# Predictions of a model fitted to DFT for real and hypothetical materials (not simulated directly)

BaZr0.25Ge0.75O3/KTaO3 on LaScO3(001) by an ML model of a dielectric-dependent hybrid+SOC (remark: this method failed a lab check) -> barrier height for holes going from the first layer to the second layer 0.13 eV
Sc4Pd5Mg (space group P4/mmm) by ML-r2SCAN meta-GGA -> predicted VBM–CBM gap 0.00 eV
C3H5CdCl3N2 (space group C2/c, No. 15) by ML-r2SCAN+rVV10 -> hole mass 3.8 m_0
Si3Ge/amorphous Si0.7Nb0.3O2.15 interface by ML-r2SCAN with hybrid band edges (remark: a learned potential made the glass; this method failed a lab check) -> electron tunneling barrier 1.34 eV
In0.25Ga0.75As0.3125Sb0.6875–Al0.4375In0.5625As heterointerface (substrate: In0.25Al0.75Sb(001)) by ML-HSE06+SOC (remark: this method failed a lab check) -> barrier height for electrons going from the first layer to the second layer 0.10 eV
a-La2O3-HfO2 (36.1 mol% HfO2, balance La2O3) by ML-r2SCAN+rVV10 (remark: a learned potential made the glass) -> ρ 6.89 g/cm3
monolayer PdSe2 on PtTe by ML-r2SCAN+rVV10 with HSE06 band edges (remark: this method failed a lab check) -> n-SBH 1.10 eV
amorphous Al58Ir23Hf16Mg3 oxynitride with 54% N by ML-r2SCAN+rVV10 (remark: a learned potential made the glass) -> ρ 6.38 g/cm3